Machine-learning estimates, not calculations

beta-gallium(III) oxide (C2/m), P-Cu pair (P(O)–Cu(i)); estimated DFT-HSE06; E_bind (energy released on pairing) for neutral defects 2.63 eV
baddeleyite-type hafnia, Be-Sr pair (Be(Hf)–Sr(Hf)); surrogate DFT-HSE06 (remark: shallow levels aren't counted); charge-state transition level (0/+1) referenced to the VBM 0.54 eV
h-boron nitride (P6_3/mmc), Sc-Ti pair (Sc(B)–Ti(B)); ML-estimated DFT-HSE06 (remark: shallow levels aren't counted); charge-state transition level (0/+1) referenced to the VBM 2.9 eV
3C-silicon carbide, interstitial Hf (Hf(i)) diffusion, q=0; ML-estimated DFT-r2SCAN; migration barrier 1.9 eV
wurtzite GaN (P63mc), Sn on Ga's site next to W on Ga's site; estimated DFT-HSE06 (remark: shallow levels aren't counted); charge-state transition level (+2/+3) referenced to the VBM 1.38 eV
wurtzite AlN (P63mc), Mn on Al's site next to P on N's site; estimated DFT-HSE06; E_bind (energy released on pairing) for (Mn(Al)-P(N))⁻¹ formed from Mn(Al)⁻¹ + P(N)⁰ 0.28 eV
monoclinic ZrO2 (P21/c), As on O's site next to Ge on Zr's site; estimated DFT-HSE06; E_bind (energy released on pairing) for (As(O)-Ge(Zr))⁻¹ formed from As(O)⁻¹ + Ge(Zr)⁰ 1.47 eV
wurtzite ZnO (P63mc), F on O's site next to interstitial Fe; estimated DFT-HSE06; E_bind (energy released on pairing) for (F(O)-Fe(i))⁺¹ formed from F(O)⁺¹ + Fe(i)⁰ 0.04 eV
InGaZnO4 (P2/m), Mg on Zn's site next to Ta on In's site, an ordered alloy; estimated DFT-HSE06; E_bind (energy released on pairing) for EF = Ev + Eg/2 0.06 eV
bixbyite In2O3 (Ia-3), Cd on In's site next to interstitial Cr; ML-predicted DFT-HSE06; E_bind (energy released on pairing) for neutral defects 2.69 eV
alpha-quartz silicon dioxide, S-Sc pair (S(O)–Sc(Si)); ML-predicted DFT-HSE06; E_bind (energy released on pairing) for (S(O)-Sc(Si))⁺¹ formed from S(O)⁺¹ + Sc(Si)⁰ 2.84 eV
alpha-Al2O3 (R-3c), Hf on Al's site next to K on Al's site; surrogate DFT-HSE06; E_bind (energy released on pairing) for p-type limit, EF = Ev -0.18 eV
cubic scandia, Cu-Mn pair (Cu(i)–Mn(i)); ML-predicted DFT-HSE06 (remark: shallow levels aren't counted); charge-state transition level (-2/-1) referenced to the VBM 5.41 eV
diamond cubic silicon (Fd-3m), O-N pair (O(Si)–N(i)); ML-DFT-HSE06 (remark: shallow levels aren't counted); charge-state transition level (0/+1) referenced to the VBM 0.67 eV
zinc-blende gallium antimonide, interstitial Mo (Mo(i)) diffusion, q=+2; ML-predicted DFT-HSE06; migration barrier 1.17 eV
ceria (cerium dioxide), In-H pair (In(Ce)–H(i)); surrogate DFT-HSE06 (remark: shallow levels aren't counted); charge-state transition level (-1/0) referenced to the VBM 3.45 eV